Crystal; Space group; System; Method; Remark; Result
tetragonal In12AlSc3; P4/mmm; -; ML-DFT-r2SCAN; -; maximum Drude plasma frequency 5.6 eV
monoclinic InCa2SbS6; C2/m; -; ML-DFT-r2SCAN; -; estimated band gap with SOC 0.9 eV
hexagonal CuLa6Sb2; P-62m; -; ML-r²SCAN+rVV10; -; K 47 GPa
Sr3W2O3N4; Fmm2; -; ML-DFT-HSE06; -; estimated band gap with SOC 1.7 eV
MnTe2O4; I-42m; -; ML-r²SCAN and PBEsol+U; -; maximum g33 over all directions 116 mV m/N
monoclinic WBi6Ti2Se4S12; C2/c; -; ML-r²SCAN+rVV10; -; splitting of the top two valence bands 0.03 eV
monoclinic Ga4Y3La9O24(111) surface; P2_1/c; -; ML-DFT-r2SCAN; -; E − E_VBM of occupied surface states 0.43 eV
monoclinic Al14MnGe; P2/m; -; ML-DFT-r2SCAN; -; absorption cross section per unit volume of a small sphere in water from 700 to 1350 nm 1.5 μm²/μm³
NaHoMgTe3; Cmcm; Na vacancy; ML-DFT-HSE06; "further charges may be stable; 4f levels left out"; (0/-) acceptor level below the conduction band 2.0 eV
hexagonal Sb27H32N9O12; P6_322; -; ML-r²SCAN+rVV10; -; atomic volume 15 A^3/atom
tetragonal Ga8Ti3Ba3; I4/m; -; ML-DFT-r2SCAN; -; spectral reflectance R(λ) at 550 nm 51 %
ZrNb3O6; R-3; -; ML-DFT-r2SCAN; -; largest phonon band gap 31 1/cm
monoclinic MgAgSe2O6; C2/c; T/K = 300; ML-DFT-r2SCAN; -; median mean free path of heat carriers 25 nm
hexagonal Sn3CaO4; P-62c; -; ML-DFT-r2SCAN; -; hole effective mass in the ab plane 1.3 mₑ
triclinic Er7C2NCl12; P-1; -; ML-r²SCAN+rVV10 shifted to the HSE06 gap; -; long-wavelength birefringence 0.13
La4ScBi2PO13; Pbam; -; ML-DFT-r2SCAN; -; vibrational zero-point energy 61 meV/atom